compound  symmetry  functional  remark  top zone-centre optical mode [1/cm]
C6H6Cl2CuN4  P-1  ML-r²SCAN+rVV10  without LO-TO splitting  3339